Mg3Se4 [P-3m1]
functional: ML-r2SCAN+rVV10
enthalpy of formation: -1.18 eV/atom

TlLiCaTiF8 [C2]
functional: ML-HSE06
predicted energy band gap: 5.14 eV

(101)-oriented orthorhombic ZrTaN<sub>3</sub> surface [Ibca], from the bulk band edges
functional: ML-HSE06
E<sub>vac</sub> − E<sub>VBM</sub>: 5.77 eV

(101)-oriented orthorhombic KCuCrF<sub>6</sub> surface [Pnma], from the bulk band edges
functional: ML-HSE06
E<sub>vac</sub> − E<sub>VBM</sub>: 7.57 eV